Read every value below as a machine-learned estimate of what the stated method would give, not as a calculation or measurement. Some random noise has been added.

Going by ML-r2SCAN, the segregation energy for Mg substituting for Si located at the Si(001)/TiGa3 boundary (remark: an idealized interface) should be -2.5 eV.
Method: ML-r2SCAN; property: segregation energy (minimum dopant energy over interface sites minus its energy within the semiconductor); structure: an interface between PtGe2 and Si(110) containing a single Sb atom replacing Si (remark: an idealized interface); value: -1.0 eV.
The ML-r2SCAN number for the segregation energy (energy change on moving the dopant from inside the semiconductor to its most stable interface site) of an interstitial F atom at the buried interface of CoSi-covered SiGe(110) (remark: an idealized interface) is about -0.9 eV.
We report the ML-r2SCAN segregation energy (best interface site versus semiconductor bulk, negative values favour pile-up) for one N atom in an interstitial position at the junction of IrO2 and SiGe(001) (remark: an idealized interface) as -1.56 eV.
The ML-r2SCAN value of the interface segregation energy (lowest-energy interface site minus semiconductor bulk site) for a single Sb atom replacing Si at the boundary between Si(001) and a film of CuAl (remark: an idealized interface) is -0.78 eV.
